This document contains no calculations or measurements, only machine-learned estimates of what each named method would give. Some random noise has been added.

In this work, the binding energy (positive if they attract) (between neutral defects) for the Cr–Hf complex (Cr(i)–Hf(i)) in ZnTe at the ML-estimated HSE level is 1.28 eV.
At the ML-estimated HSE level, the binding energy (positive if they attract) (between neutral defects) for a nearest-neighbor Ni_Zn–V_S pair in zinc blende ZnS (F-43m, No. 216) is about 1.8 eV.
Checked the ML-estimated HSE binding energy of the complex (energy cost of separating the pair) for neutral pair from neutral constituents for interstitial Na next to interstitial vanadium in zinc-blende ZnS (F-43m) and got 0.9 eV.
The pair binding energy (> 0 is attractive) for neutral defects that ML-estimated HSE assigns to substitutional Pd on the Si site complexed with an interstitial vanadium atom in hafnon (HfSiO4) is about 8.9 eV.
Based on ML-estimated HSE, the binding energy (positive if they attract) (between neutral defects) for the complex formed by interstitial Ti and Zr incorporated on the Y sublattice in cubic yttrium(III) oxide is estimated at -0.08 eV.
According to ML-estimated HSE, the binding energy (positive if they attract) (between neutral defects) for a hafnium–palladium defect pair (Hf(Si)–Pd(i)) in zircon (ZrSiO4) equals 0.8 eV.
With exchange and correlation described by ML-estimated HSE, the binding energy for neutral pair from neutral constituents (positive means attraction) for F on O's site next to Ge on La's site in hexagonal La2O3 (P-3m1) is about 1.1 eV.
ML-estimated HSE puts the binding energy (positive if they attract) (between neutral defects) for the Se_N–C_i complex in wurtzite GaN at about 1.7 eV.
